CsLaIn2Cl6 (space group R3) | ML-HSE | electronic permittivity: 3.18
amorphous Hf0.4La0.36Ta0.24O1.94 | ML-r2SCAN with HSE06's shift (remark: a learned potential made the glass; this method failed a lab check) | estimated Tauc gap: 5.15 eV